## LiHfCu4 in F-43m
ML-r²SCAN results
E_coh (SOC): 4.00 eV per atom